Estimated by a model fitted to DFT

cubic aluminum(111) with a tetragonal VNi₃(112) overlayer by ML-r2SCAN+rVV10 → separation work 3.99 J/m²
tetragonal tantalum arsenide (103) with an orthorhombic Pd₃Te₂(110) overlayer by ML-r2SCAN+rVV10 → separation work 1.65 J/m²
cubic diiridium phosphide (111) with a trigonal silicon ditelluride (10-10) overlayer by ML-r2SCAN+rVV10 → separation work 2.38 J/m²
Fm-3m Al(110) on P-3m1 SnS2(0001) by ML-r2SCAN+rVV10 (remark: this method failed a lab check: work of separation) → separation work 1.45 J/m²
tungsten(110)/molybdenum disilicide (001) (molybdenum disilicide structure) stack by ML-r2SCAN+rVV10 (remark: this method has passed no lab check, and failed one on pairs that react) → ideal work of separation (W_sep) 4.83 J/m²
cubic strontium titanate (110) with a rhombohedral PtTe(0001) overlayer by ML-r2SCAN+rVV10 (remark: this method failed a lab check: work of separation) → separation work 0.38 J/m²
Fd-3m LaRh2(100) on I4/mmm VNi3(001) by ML-r2SCAN+rVV10 → separation work 3.95 J/m²
tetragonal trinickel phosphide (100) with an orthorhombic titanium monoboride (210) overlayer by ML-r2SCAN+rVV10 → separation work 4.4 J/m²
nickel monoaluminide (110)/hafnium disilicide (111) (C49 structure) stack by ML-r2SCAN+rVV10 (remark: this method has passed no lab check, and failed one on pairs that react) → ideal work of separation (W_sep) 2.61 J/m²
rhombohedral bismuth(0001) with a tetragonal La₂BiO₂(103) overlayer by ML-r2SCAN+rVV10 → separation work 0.55 J/m²
tetragonal pentatungsten trisilicide (100) with a cubic Ta₃Al₂C(110) overlayer by ML-r2SCAN+rVV10 → separation work 3.74 J/m²
Pm-3m RuAl(111) on Cmcm ZrGe2(021) by ML-r2SCAN+rVV10 → separation work 4.17 J/m²